Estimates, from a fitted model

# ML-estimated band gap [electron volts]; ML-estimated Debye θ [K]; ML-estimated atomic volume [Å³]; ML-estimated hardness [GPa]
Ir0.5695Ge0.1005Se2, 1.02 220 21.7 3.59
CsIn0.08Ga0.92Se2, 2.71 150 33.4 1.29
Be0.8Mg0.2Ag2RuSe4, 0.82 200 21.0 2.15
Ag6AsSe5Cl (F-43m), 1.07 150 23.1 0.85
Ba0.73Ge0.27Se, 2.28 200 32.0 1.98
OPRu, 1.51 630 12.04 15.9
CaK2O2, 4.39 380 18.58 1.70
V0.8As0.2Cu2BiO6, 1.97 320 12.75 4.68
NaGaBi2S6, 1.61 210 24.1 1.60
Tl2Zn0.25Cu0.75I4, 2.15 99 37.1 0.63
Sb2W4O11, 1.34 300 13.98 7.1
Zn0.95Be0.05O, 3.38 440 11.81 4.95
Hg3PBrO4 (P6_3mc), 3.02 180 17.07 1.80
RbFe4BiS12Si3, 1.27 270 21.7 2.57
YbAl2.97Ga0.03C3, 1.23 590 12.32 12.2
DyO3Y, 5.65 440 14.35 7.7
La4O6S6Ti3, 1.69 350 17.18 4.24
Tb0.5Sm0.5VO4, 3.50 410 13.83 6.2
Pb0.93Sm0.07Te, 0.37 170 33.3 0.453
Ba2P2S5 (P2_1), 3.06 220 26.3 1.62
PbAlLi, 0.36 270 22.3 2.89
Al4GePb4O12, 4.01 320 14.86 6.0
Zn2SnGeSb0.05As3.95, 0.85 300 23.9 5.4
Ba0.41Al0.59Sb0.45Te0.55, 1.38 210 32.8 2.42
Cs4.7Rb0.3P5Se12, 2.18 120 33.2 0.90
K6Zn9TeSe14, 2.24 210 26.6 1.10
Pb2AgBS4, 1.91 170 22.2 1.55
Zn0.95Mg0.05GeN2 (Pna2_1), 3.17 600 11.51 14.7
GaNbBa2O6 (I4/m), 3.73 450 13.15 10.0
CuYbO2S6, 1.53 230 20.9 2.87
Fe1.97Er0.03SiO4, 3.20 510 10.90 6.8
Ca0.48Sn0.52Se, 1.11 240 26.9 1.69